# ML estimates

With ML-r2SCAN, we obtain for CdHgTe2As2Se3 (P-1, No. 2) an isotopically pure average lattice thermal conductivity at 300 K (r2SCAN, BTE) of 0.53 W m-1 K-1.
With ML-r2SCAN, we obtain for RaGaSnH (P3m1, No. 156) (300 K) a lattice contribution to thermal conductivity in the isotopically pure limit of 6.2 W m-1 K-1.
Calculations on Cs2Te2 (Pbam, No. 55) (300 K) with ML-r2SCAN+rVV10 yield a lattice contribution to thermal conductivity in the isotopically pure limit of 0.52 W m-1 K-1.
Calculations on ordered Mg0.5Cd0.5WSe4 (Pbcn, No. 60) (300 K) with ML-r2SCAN yield a lattice contribution to thermal conductivity in the isotopically pure limit of 1.34 W m-1 K-1.
With ML-r2SCAN+rVV10, we obtain for CsLiSe (Pnma, No. 62) an isotopically pure average lattice thermal conductivity at 300 K (r2SCAN, BTE) of 1.09 W m-1 K-1.
Calculations on Ba2FeWO6 (Immm) (at 300 K) with ML-r2SCAN+U yield a lattice contribution to thermal conductivity in the isotopically pure limit of 4.1 W m-1 K-1.
With ML-r2SCAN, we obtain for VP3O9 (P212121) (at 300 K) a lattice contribution to thermal conductivity in the isotopically pure limit of 2.31 W m-1 K-1.
Calculations on KAlP (C2/m, No. 12) with ML-r2SCAN yield an isotopically pure average lattice thermal conductivity at 300 K (r2SCAN, BTE) of 5.1 W m-1 K-1.
Calculations on C2OF6 (C2, No. 5) (300 K) with ML-r2SCAN yield a lattice contribution to thermal conductivity in the isotopically pure limit of 1.32 W m-1 K-1.
Calculations on ScCoSO6 (P312, No. 149) (300 K) with ML-r2SCAN+U yield a lattice contribution to thermal conductivity in the isotopically pure limit of 21.1 W m-1 K-1.
Calculations on In2Sc4O9 (P-3c1, No. 165) (300 K) with ML-r2SCAN yield a lattice contribution to thermal conductivity in the isotopically pure limit of 9.4 W m-1 K-1.
With ML-r2SCAN, we obtain for Ba5NbN5 (R3, No. 146) an isotopically pure average lattice thermal conductivity at 300 K (r2SCAN, BTE) of 1.29 W m-1 K-1.
With ML-r2SCAN+rVV10, we obtain for Cs2Li3GaS4 (Ibam, No. 72) (300 K) a lattice contribution to thermal conductivity in the isotopically pure limit of 1.74 W m-1 K-1.
With ML-r2SCAN+rVV10, we obtain for Sr2CaBiN (P4/mmm) (at 300 K) a lattice contribution to thermal conductivity in the isotopically pure limit of 3.6 W m-1 K-1.
With ML-r2SCAN+rVV10, we obtain for ordered Sr0.5Ca0.5Y2S4 (R3m, No. 160) (300 K) a lattice contribution to thermal conductivity in the isotopically pure limit of 3.7 W m-1 K-1.
With ML-r2SCAN+rVV10, we obtain for LaCuSe2 (P2/m) (at 300 K) a lattice contribution to thermal conductivity in the isotopically pure limit of 1.87 W m-1 K-1.